Machine-learning estimates, not calculations

## cubic MgPd(110) on marcasite-type NiSb2(010)
estimated r2SCAN+rVV10 results
work of separation (WoS): 1.61 J m-2

## Pm-3m BaNbO3(111) on P-6m2 NbN(10-11)
estimated r2SCAN+rVV10 results
work of separation (WoS): 2.73 J m-2

## fcc Au(111) on bcc W(110)
estimated r2SCAN+rVV10 results
work of separation (WoS): 4.11 J m-2

## N-terminated ε-Fe2N-structured Ta2N(0001) with an AgMg(110) overlayer
estimated r2SCAN+rVV10 results
remark: this method has passed no lab check, and failed one on pairs that react
interfacial cleavage energy: 1.93 J m-2